According to ML-r2SCAN, the (1-11) surface of Ca2Br3F13 (P-1) has a surface energy of 0.18 J/m2.